Values estimated by a neural network

When amorphous Fe76Nb14Pd10 is calculated with ML-r2SCAN meta-GGA (remark: a learned potential made the glass), the ρ is 8.27 g/cc.
When NiRuF₅ [C2/c, #15] is calculated with ML-r²SCAN+U, the electron effective mass is 12.6 m_0.
When a stack with a mixed oxide of calcium (75%) and lithium (25%) between amorphous SiO₂ and amorphous HfO₂ is calculated with ML-r2SCAN meta-GGA (remark: a learned potential made the glass; this method failed a lab check; the HfO2 is largely crystalline), the ΔVt is -0.874 V.
When a (001) slab of LaCu₂Ag₂ [I4/mmm, #139] is calculated with ML-RPBE, the H adsorption energy (RPBE) is -0.18 eV.